Calculated results with some random noise added

| crystal | case | functional | migration barrier (within the (-1 0 2) plane) [eV] |
|---|---|---|---|
| ZrO2 | diffusing Ca interstitials carrying total charge +2, monoclinic | approximate r2SCAN | 2.32 |